Estimated by a model fitted to DFT

Immm Na2PtO2(010)/R-3m RbLaS2(10-14) stack; estimated r2SCAN+rVV10; interfacial work of separation 0.7 J m-2
HfRu(110) (Pm$\bar{3}$m)/MoP(0001) (P$\bar{6}$m2); estimated r2SCAN+rVV10; interfacial work of separation 4.9 J m-2
PdSb$_{2}$(111) (Pa$\bar{3}$)/TlSbTe$_{2}$(0001) (R$\bar{3}$m); estimated r2SCAN+rVV10 (remark: this method failed a lab check: work of separation); interfacial work of separation 1 J m-2
Ti(10$\bar{1}$0) (P6$_{3}$/mmc)/InTe(111) (Fm$\bar{3}$m); estimated r2SCAN+rVV10; interfacial work of separation 2.9 J m-2